Machine-learning estimates, not calculations

the cubic YbHg(111)/fluorite-type NiSi2(111) interface was studied in ML-r2SCAN+rVV10, where its work of interfacial separation equals 2.04 J/m².
Within ML-r2SCAN+rVV10, the cubic CoSi(110)/orthorhombic GaO2H(100) interface (remark: this method failed a lab check: work of separation) is found to have a work of interfacial separation of 0.53 J/m².